Surrogate-model predictions

tetragonal SrTiO3, one Si atom in place of a host Sr atom adjacent to Mg occupying one Ti site | ML-predicted HSE06 | pair binding energy (Mg_Ti(-2) + Si_Sr(+2) → Mg_Ti–Si_Sr(0)): 0.39 eV
wurtzite AlN (P63mc), Fe on the Al site next to a H_i interstitial | surrogate HSE06 | energy gain upon Fe_Al(-1) + H_i(-1) → Fe_Al–H_i(-2): -0.21 eV